Learned estimates of DFT results for possibly hypothetical materials (not simulated directly)

- hexagonal TaSi2(10-10)/stannite Cu2CdGeTe4(001): ML-r2SCAN+rVV10 shortest distance across the interface 2.4 Å
- SnV4Te8 (F-43m): ML-r2SCAN+rVV10 ε″(633 nm) 9